{"compound": "AgAlAu14", "space_group": "P4/mmm", "method": "ML-r2SCAN", "lowest plasmon [eV]": 18}
{"compound": "Ca2PdSi3", "space_group": "Fm-3m", "method": "ML-r2SCAN", "lowest plasmon [eV]": 14}
{"compound": "Ni4P3Ti2", "space_group": "P2_1/m", "method": "ML-r²SCAN+rVV10", "lowest plasmon [eV]": 21}
{"compound": "FeCoPdAl", "space_group": "F-43m", "method": "ML-r2SCAN", "lowest plasmon [eV]": 16}
{"compound": "CuY4Zn", "space_group": "P6_222", "method": "ML-r2SCAN", "lowest plasmon [eV]": 12}
{"compound": "Pd5Sb4Zn4", "space_group": "R3m", "method": "ML-r2SCAN", "lowest plasmon [eV]": 14}
{"compound": "Ag2BiNi3O8", "space_group": "P4332", "method": "ML-r²SCAN+U", "lowest plasmon [eV]": 13}
{"compound": "AuIr2Mg4", "space_group": "R-3m", "method": "ML-r2SCAN", "lowest plasmon [eV]": 13}